Estimated by a model fitted to DFT

Formula & Symmetry & System & Theory & Remark & Result \\
\hline
corundum (alumina) & - & lanthanum–chromium complex ($\mathrm{La_{Al}}$–$\mathrm{Cr_{i}}$) & surrogate HSE06 & shallow levels aren't counted & transition level ε(-/2-) measured from the VBM 8.08 eV \\
β-silicon carbide & - & copper–lithium complex ($\mathrm{Cu_{Si}}$–$\mathrm{Li_{i}}$) & ML-predicted HSE06 & - & binding energy of the complex for E$_F$ at the VBM (energy cost of separating the pair) 0.48 eV \\
diamond-cubic germanium & Fd$\bar{3}$m, #227 & zinc–chlorine complex ($\mathrm{Zn_{Ge}}$–$\mathrm{Cl_{i}}$) & ML-HSE06 & - & binding energy of the complex for neutral defects (energy cost of separating the pair) 1.66 eV \\
molybdenite (molybdenum disulfide) & P6$_3$/mmc, #194 & carbon–fluorine complex ($\mathrm{C_{i}}$–$\mathrm{F_{i}}$) & surrogate HSE06 & - & binding energy of the complex for ($\mathrm{C_{i}}$–$\mathrm{F_{i}}$)$^{0}$ formed from $\mathrm{C_{i}}^{+}$ + $\mathrm{F_{i}}^{-}$ (energy cost of separating the pair) 1.08 eV \\
HfO2 & Pca21 & Be on Hf's site next to W on Hf's site & ML-predicted HSE06 & shallow levels aren't counted & transition level ε(2+/+) measured from the VBM 1.06 eV \\
diamond cubic silicon & - & palladium–iron complex ($\mathrm{Pd_{Si}}$–$\mathrm{Fe_{i}}$) & ML-predicted HSE06 & - & binding energy of the complex for ($\mathrm{Pd_{Si}}$–$\mathrm{Fe_{i}}$)$^{0}$ formed from $\mathrm{Pd_{Si}}^{0}$ + $\mathrm{Fe_{i}}^{0}$ (energy cost of separating the pair) 0.98 eV \\
c-boron nitride & - & carbon–iron complex (CB–FeB) & ML-HSE06 & - & binding energy of the complex for ($\mathrm{C_{B}}$–$\mathrm{Fe_{B}}$)$^{+}$ formed from $\mathrm{C_{B}}^{+}$ + $\mathrm{Fe_{B}}^{0}$ (energy cost of separating the pair) 0.3 eV \\
anatase titanium dioxide & I4$_1$/amd, #141 & beryllium–beryllium complex ($\mathrm{Be_{Ti}}$–$\mathrm{Be_{i}}$) & estimated HSE06 & shallow levels aren't counted & transition level ε(2+/0) measured from the VBM 0.99 eV \\
wurtzite beryllium oxide & - & $\mathrm{N_{i}}$ diffusion, neutral charge state & estimated HSE06 & - & migration barrier 1.94 eV \\
bixbyite scandium oxide & - & $\mathrm{Fe_{i}}$ diffusion, 3+ charge state & ML-r2SCAN & - & migration barrier 1.51 eV \\
CuAu-I ordered In$_{0.5}$Ga$_{0.5}$As & - & barium–indium complex (BaGa–InAs), chemically ordered alloy & ML-HSE06 & - & binding energy of the complex for ($\mathrm{Ba_{Ga}}$–$\mathrm{In_{As}}$)$^{+}$ formed from $\mathrm{Ba_{Ga}}^{+}$ + $\mathrm{In_{As}}^{0}$ (energy cost of separating the pair) 0.88 eV \\
α-quartz silica & - & fluorine–iron complex ($\mathrm{F_{i}}$–$\mathrm{Fe_{i}}$) & estimated HSE06 & shallow levels aren't counted & acceptor ionization energy (0/-) 5.52 eV \\
gallium antimonide-I & - & tungsten–fluorine complex ($\mathrm{W_{Ga}}$–$\mathrm{F_{i}}$) & ML-HSE06 & shallow levels aren't counted & acceptor ionization energy (0/-) 0.75 eV \\
2H-aluminum nitride & - & gallium–oxygen complex ($\mathrm{Ga_{Al}}$–$\mathrm{O_{i}}$) & ML-predicted HSE06 & - & binding energy of the complex for ($\mathrm{Ga_{Al}}$–$\mathrm{O_{i}}$)$^{2-}$ formed from $\mathrm{Ga_{Al}}^{0}$ + $\mathrm{O_{i}}^{2-}$ (energy cost of separating the pair) 0.05 eV \\
wurtzite GaN & P63mc & As on N's site next to Hf on Ga's site & surrogate HSE06 & - & binding energy of the complex for ($\mathrm{As_{N}}$–$\mathrm{Hf_{Ga}}$)$^{2+}$ formed from $\mathrm{As_{N}}^{+}$ + $\mathrm{Hf_{Ga}}^{+}$ (energy cost of separating the pair) -0.53 eV \\
zinc-blende boron arsenide & - & $\mathrm{Ta_{i}}$ diffusion, neutral charge state & ML-r2SCAN & - & migration barrier 2.61 eV \\
YF3 & Pnma & Co migration by the interstitial mechanism, orthorhombic, charge +2 & estimated r2SCAN & - & migration barrier 1.59 eV \\
β-silicon nitride & - & $\mathrm{Ti_{i}}$ diffusion, 3+ charge state & ML-r2SCAN & - & migration barrier 0.7 eV \\
Si$_2$N$_2$O (disilicon dinitride oxide) & Cmc2$_1$, #36 & iron–sulfur complex (FeSi–SN) & ML-predicted HSE06 & shallow levels aren't counted & acceptor ionization energy (0/-) 3.52 eV \\
zircon (ZrSiO$_4$) & - & copper–copper complex ($\mathrm{Cu_{i}}$–$\mathrm{Cu_{i}}$) & ML-estimated HSE06 & shallow levels aren't counted & transition level ε(2+/0) measured from the VBM 4.78 eV \\
monoclinic zirconia & - & scandium–tin complex (ScZr–SnZr) & ML-HSE06 & - & binding energy of the complex for E$_F$ at midgap (energy cost of separating the pair) 0.05 eV \\
cubic diamond (carbon) & - & oxygen–chromium complex ($\mathrm{O_{C}}$–$\mathrm{Cr_{i}}$) & surrogate HSE06 & - & binding energy of the complex for ($\mathrm{O_{C}}$–$\mathrm{Cr_{i}}$)$^{2+}$ formed from $\mathrm{O_{C}}^{+}$ + $\mathrm{Cr_{i}}^{+}$ (energy cost of separating the pair) 2.37 eV \\
cubic yttrium oxide & Ia$\bar{3}$, #206 & aluminum–chlorine complex (AlY–ClO) & surrogate HSE06 & - & binding energy of the complex for neutral defects (energy cost of separating the pair) 1.28 eV \\
hafnon (hafnium silicate) & - & cadmium–tin complex (CdSi–SnSi) & estimated HSE06 & shallow levels aren't counted & transition level ε(+/0) measured from the VBM 0.52 eV \\